At the ML-r2SCAN+D3 level, Te59Ge29Si12 glass (remark: a learned potential made the glass) shows a form. energy of 0.1 eV/atom.

According to ML-r2SCAN meta-GGA, amorphous Si59Ti21Y20 oxynitride with 20% N (remark: a learned potential made the glass) has a form. energy of -2.7 eV/atom.

According to ML-r2SCAN meta-GGA, SiO2-Al2O3-TiO2 glass (18.3 mol% Al2O3 and 15.4 mol% TiO2, balance SiO2) (remark: a learned potential made the glass) has a form. energy of -3.0 eV/atom.

At the ML-r2SCAN meta-GGA level, Si0.75Sr0.13Al0.12OxNy glass (N/(N+O) = 0.34) (remark: a learned potential made the glass) shows a form. energy of -2.3 eV/atom.